Machine-learning estimates, not calculations

MgAu(110) (Pm3̄m) on a PtSb(101̄0) (P6₃/mmc) substrate by estimated r²SCAN+rVV10 -> separation work 1.33 J m-2
TiSe₂(0001) (P3̄m1) on a KNdS₂(101̄1) (R3̄m) substrate by estimated r²SCAN+rVV10 (remark: this method failed a lab check: work of separation) -> separation work 0.29 J m-2
Te₂O₅(100) (P2₁) on an InSb(111)A (F4̄3m) substrate by estimated r²SCAN+rVV10 -> separation work 1.65 J m-2
LiZnP(110) (F4̄3m) on a Rb₂O(110) (Fm3̄m) substrate by estimated r²SCAN+rVV10 -> separation work 1.03 J m-2
RuAl(110)/Sc₂Si₂O₇(110) (thortveitite type) by estimated r²SCAN+rVV10 (remark: this method failed a lab check: a work of adhesion's change between two substrates) -> ideal work of separation (W_sep) 1.1 J m-2
K₂PdCl₄(001) (P4/mmm) on a NaF(100) (Fm3̄m) substrate by estimated r²SCAN+rVV10 -> separation work 0.23 J m-2
ZnPtF₆(011̄2) (R3̄) on a KTaO₃(110) (Pm3̄m) substrate by estimated r²SCAN+rVV10 -> separation work 1.52 J m-2
SrCN₂(011̄2) (R3̄m) on a GeSe(100) (Pnma) substrate by estimated r²SCAN+rVV10 -> separation work 0.42 J m-2
Mn₂Au(001) (I4/mmm) on a SrS(100) (Fm3̄m) substrate by estimated r²SCAN+rVV10 (remark: this method failed a lab check: work of separation) -> separation work 0.92 J m-2
Ti₂GaC(0001) (P6₃/mmc) on a Ti₂C(111) (Fd3̄m) substrate by estimated r²SCAN+rVV10 -> separation work 5.4 J m-2
ZnSnP₂(100) (I4̄2d) on a Ge(100) (Fd3̄m) substrate by estimated r²SCAN+rVV10 -> separation work 1.37 J m-2
Ta₂C(0001) (P3̄m1) on a TiSe₂(0001) (P3̄m1) substrate by estimated r²SCAN+rVV10 -> separation work 2.33 J m-2
PtIn₂(111) (Fm3̄m) on a RbTmS₂(101̄4) (R3̄m) substrate by estimated r²SCAN+rVV10 (remark: this method failed a lab check: work of separation) -> separation work 0.81 J m-2
Be(0001) (P6₃/mmc) on a CoAl(110) (Pm3̄m) substrate by estimated r²SCAN+rVV10 -> separation work 3.92 J m-2
Pnma NiGe(001) on Fd-3m LaRh2(100) by estimated r²SCAN+rVV10 -> separation work 3.5 J m-2
Mo₅Ge₃(100) (I4/mcm) on a Cu(111) (Fm3̄m) substrate by estimated r²SCAN+rVV10 -> separation work 2.32 J m-2
V₆Si₅(110) (Ibam) on an Ir₃Si₄(100) (Pnma) substrate by estimated r²SCAN+rVV10 -> separation work 3.66 J m-2
Pm-3m TbMg(111) on P63mc ZnO(10-10) by estimated r²SCAN+rVV10 (remark: this method failed a lab check: work of separation) -> separation work 2.66 J m-2
V₂O₅(001) (P2₁/m) on an OsAs₂(010) (Pnnm) substrate by estimated r²SCAN+rVV10 -> separation work 0.79 J m-2
GeO₂(100) (P4₂/mnm) on a TeO₃(112̄0) (R3̄c) substrate by estimated r²SCAN+rVV10 -> separation work 2.27 J m-2
CdTe(100) (F4̄3m) on a BaS(100) (Fm3̄m) substrate by estimated r²SCAN+rVV10 -> separation work 0.61 J m-2
HfN(100) (Fm3̄m) on a Ni₂B(101) (I4/mcm) substrate by estimated r²SCAN+rVV10 -> separation work 3.61 J m-2
NiBr₂(0001) (R3̄m) on a BaSnF₆(112̄0) (R3̄) substrate by estimated r²SCAN+rVV10 -> separation work 0.19 J m-2
WC(101̄1) (P6̄m2) on a SnO(001) (P4/nmm) substrate by estimated r²SCAN+rVV10 (remark: this method failed a lab check: work of separation) -> separation work 1.58 J m-2